Compound & Symmetry & System & Functional & Result \\
\hline
Cd$_{2}$Mg(SeO$_{4}$)$_{2}$·2H$_{2}$O & P$\bar{1}$, no. 2 & 300 K & ML-r²SCAN+U & κ$_{L}$ (isotopically pure) 2.18 W/m·K \\
KHf2Cu3GeTe5 & Pnma & at 300 K & ML-DFT (r2SCAN) & κ$_{L}$ (isotopically pure) 0.77 W/m·K \\
dibasic lead sulfate & P2$_{1}$/m, no. 11 & - & ML-DFT (r2SCAN) & isotropic average of the lattice thermal conductivity tensor at 300 K without isotopic disorder (phonon Boltzmann equation, r2SCAN meta-GGA) 0.66 W/m·K \\
YGa$_{3}$N$_{4}$ (yttrium gallium nitride) & P2/c, no. 13 & 300 K & ML-DFT (r2SCAN) & κ$_{L}$ (isotopically pure) 11.4 W/m·K \\